Surrogate-model predictions for real and hypothetical materials (not first-principles results):

formula  space group  method  remark  result
Ba4IrAg3  Pm  ML-DFT-r2SCAN  -  first (lowest) plasmon energy 7.4 eV
a-Ge–Te–Se–S (18 at.% Ge, 4 at.% Te, 74 at.% Se and 4 at.% S)  -  ML-r2SCAN+rVV10  a learned potential made the glass  average distance between bonded atoms 2.379 angstrom
TiNb3Rh4  Pmmm  ML-DFT-r2SCAN  -  interband ε$_2$ at 0.75 eV 51.1
NaTl3Co2F8  Pc  ML-DFT-r2SCAN  -  energy of the next conduction band above the lowest one 0.40 eV
rhombohedral NaGaSn$_2$Br$_6$  R3, rhombohedral  ML-r2SCAN + SOC  -  valence-band spin splitting Δ$_v$ 21.34 meV
trigonal PtSe$_2$(0001) on rock-salt MgO(100)  -  ML-r2SCAN+rVV10  -  minimum atom–atom distance between film and substrate 3.07 angstrom
monoclinic MgSc$_2$S$_2$O$_2$  C2/m, monoclinic  ML-r2SCAN + SOC  -  r²SCAN bandgap including SOC 2.37 eV
triclinic K$_2$NiC$_{25}$N(PF$_6$)F$_4$  P1, triclinic  ML-r2SCAN+rVV10  -  magnetic moment per atom 0.003 Bohr magnetons per atom